Estimates for ideal, clean interfaces

1. Ta$_{5}$B$_{6}$ (010) [Cmmm]/La$_{2}$SiO$_{5}$ (100) [P2$_{1}$/c] interface: ML-r²SCAN+rVV10 (remark: this method failed a lab check: work of separation) work of separation 1.3 J/m²